Estimated by a model fitted to DFT

estimated DFT-HSE06 predicts that the F-Mo pair (F(O)–Mo(Hf)) in monoclinic HfO2 (space group P2_1/c, monoclinic) (remark: shallow levels aren't counted) has a (2+/1+) defect level below the bottom of the conduction band of 2.73 eV. estimated DFT-HSE06 predicts that the F-W pair (F(O)–W(La)) in rhombohedral LaAlO3 (space group R-3c, rhombohedral) (remark: shallow levels aren't counted) has a (4+/3+) defect level below the bottom of the conduction band of 2.93 eV. estimated DFT-HSE06 predicts that the F-Fe pair (F(i)–Fe(i)) in monoclinic Ga2O3 (remark: shallow levels aren't counted) has a (0/1-) defect level below the bottom of the conduction band of 0.06 eV. estimated DFT-HSE06 gives Be on Al's site next to Sn on Al's site in α-Al2O3 (space group R-3c) (remark: shallow levels aren't counted) a (0/2-) defect level below the bottom of the conduction band of 1.85 eV. ML-DFT-HSE06 predicts that the Mn-H pair (Mn(Zr)–H(i)) in monoclinic ordered Hf0.5Zr0.5O2 (space group Pc, monoclinic) (modeled as an ordered alloy) (remark: shallow levels aren't counted) has a (1+/0) defect level below the bottom of the conduction band of 3.94 eV. ML-predicted DFT-HSE06 gives the Ni-H pair (Ni(Hf)–H(i)) in hafnon (HfSiO4) (remark: shallow levels aren't counted) a (1+/0) defect level below the bottom of the conduction band of 6.22 eV. surrogate DFT-HSE06 gives the Re-Zr pair (Re(Si)–Zr(Si)) in beta-Si3N4 (remark: shallow levels aren't counted) a (2-/3-) defect level below the bottom of the conduction band of 0.32 eV. surrogate DFT-HSE06 predicts that the Al-F pair (Al(B)–F(N)) in cubic BN (remark: shallow levels aren't counted) has a (0/2-) defect level below the bottom of the conduction band of 0.54 eV. estimated DFT-HSE06 predicts that the Ag-H pair (Ag(Zr)–H(i)) in baddeleyite (ZrO2) (remark: shallow levels aren't counted) has a (2-/4-) defect level below the bottom of the conduction band of 0.46 eV.